In place of calculations or measurements, all entries below give a machine-learned model's estimate of what the named method would yield. Some random noise has been added.

For the hafnium diboride (AlB2 type)/silicon (001) heterointerface hosting substitutional P (remark: an idealized interface), the ML-r²SCAN segregation energy per atom (most stable interface position minus a position inside the semiconductor) is -0.9 eV.
Within ML-HSE, the association energy (isolated defects minus complex) for neutral defects for Pt_B-v_B in boron nitride (BN) (No. 216) comes to 2.7 eV.
The pair binding energy (energy released on pairing) for neutral defects obtained with ML-HSE for a vanadium interstitial adjacent to S-site Se in molybdenite (molybdenum disulfide) (P63/mmc, no. 194) is -0.18 eV.
The table lists the ML-HSE pairing energy for neutral pair from neutral constituents (> 0 is attractive) for F_Ge–S_Si in zinc-blende SiGe (atomically ordered alloy) as 2.0 eV.
Question: For a layer of tin (100) on a substrate of rock salt-type zirconium nitride (001) with O at 3/4 monolayer coverage sandwiched between them (remark: not checked against measurements), what is the work of separation (relaxed, with the impurity staying on whichever surface gives the lower energy) in ML-r²SCAN? Answer: 0.06 J m⁻².
System: an interface holding 7.0 atoms of Ti per square nanometre between chromium (110) and MnP-type nickel germanide (210) (remark: this method has passed no lab check, and failed one on pairs that react); functional: ML-r²SCAN+rVV10; relaxed adhesion energy (work per area to split the interface, minimized over which surface keeps the impurity): 3.88 J m⁻².
ML-HSE puts the pairing energy for neutral pair from neutral constituents (> 0 is attractive) for interstitial Au next to interstitial Co in monoclinic ZrO2 (P21/c) at 2.18 eV.
Question: For YCu$_2$ on silicon (111) with one Co atom in an interstitial position at the interface (remark: an idealized interface), what is the minimum segregation energy (interface minus semiconductor interior, at the most favourable site) in ML-r²SCAN? Answer: -1.9 eV.
Turning to the nearest-neighbour configuration of a single C atom replacing S and the F-on-S substitution in 1L-WS$_2$, the ML-HSE binding energy (drop in energy from two distant neutral defects to one neutral pair) amounts to 1.8 eV.
ML-HSE | the (Hf<sub>i</sub>–Mg<sub>Ga</sub>) defect complex in monoclinic Ga<sub>2</sub>O<sub>3</sub> | binding energy of the complex (positive means attraction) for neutral pair from neutral constituents | about 5.23 eV
Question: For the ScPd$_2$Ga/silicon (001) heterointerface hosting N substituting for Si (remark: an idealized interface), what is the segregation energy in ML-r²SCAN? Answer: -2.28 eV.
The ML-HSE value of the vacancy-dopant cluster binding energy (amount by which the neutral cluster lies below all its isolated neutral parts) for a monovacancy with four Te substituted in its first shell in diamond cubic Si (Fd-3m) is about 11.11 eV.
This section concerns the H-Mn pair (H$_{\mathrm{Ge}}$–Mn$_{\mathrm{Ge}}$) in diamond-cubic Ge, whose pairing energy (positive = bound) for neutral defects in ML-HSE is 1.56 eV.
